Surrogate-model predictions

Co(0001) on SrF2(111) (fluorite structure) was studied in ML-r²SCAN+rVV10 (remark: this method failed a lab check: a work of adhesion's change between two substrates), where its work of separation W_sep equals 0.5 J m-2. Within ML-r²SCAN+rVV10, orthorhombic nickel monosilicide (001)/cubic lanthanum dihydride (111) is found to have a work of separation W_sep of 2.1 J m-2. Within ML-r²SCAN+rVV10, β-WP2 (021)/cubic TiW (111) [bcc (111)] is found to have a work of separation W_sep of 5.1 J m-2. tetragonal zirconium dihydride (101)/hexagonal NbAu2 (10-10) was studied in ML-r²SCAN+rVV10, where its work of separation W_sep equals 3.3 J m-2. Within ML-r²SCAN+rVV10, CsCl-type TmTl (110)/orthorhombic chrome carbide (001) is found to have a work of separation W_sep of 3.2 J m-2. Within ML-r²SCAN+rVV10, tetragonal InGaSb2 (001) [zincblende (100)]/tetragonal lithium hydroxide (001) is found to have a work of separation W_sep of 0.4 J m-2. orthorhombic iron diselenide (101)/tetragonal magnesium silicon arsenide (101) was studied in ML-r²SCAN+rVV10, where its work of separation W_sep equals 0.7 J m-2. hexagonal Nb4AlC3 (0001)/hexagonal ZrNi3 (10-11) was studied in ML-r²SCAN+rVV10, where its work of separation W_sep equals 5 J m-2. Within ML-r²SCAN+rVV10, P63/mmc Ti3Al(0001) on F-43m ZnSe(110) (remark: this method failed a lab check: work of separation) is found to have a work of separation W_sep of 2.1 J m-2. Pm-3m MgAu(110) on Fm-3m La(110) was studied in ML-r²SCAN+rVV10, where its work of separation W_sep equals 1.8 J m-2. Within ML-r²SCAN+rVV10, monoclinic niobium diarsenide (10-1)/cubic tantalum nitride (100) is found to have a work of separation W_sep of 1.7 J m-2. cubic gadolinium oxide (110)/orthorhombic dicalcium silicide (011) was studied in ML-r²SCAN+rVV10, where its work of separation W_sep equals 1.4 J m-2. Within ML-r²SCAN+rVV10, cubic magnesium aluminate (110)/cubic lanthanum oxide (110) is found to have a work of separation W_sep of 1.5 J m-2. Within ML-r²SCAN+rVV10, nickel (001) in contact with α-MoB-type tungsten monoboride (110) (remark: this method has passed no lab check, and failed one on pairs that react) is found to have a work of separation W_sep of 4.3 J m-2. Pm-3m LuMg(100) on F-43m BN(110) was studied in ML-r²SCAN+rVV10 (remark: this method failed a lab check: work of separation), where its work of separation W_sep equals 2.4 J m-2. Within ML-r²SCAN+rVV10, P21/m ZrSe3(001) on P63/mmc MnTe(10-12) is found to have a work of separation W_sep of 0.3 J m-2.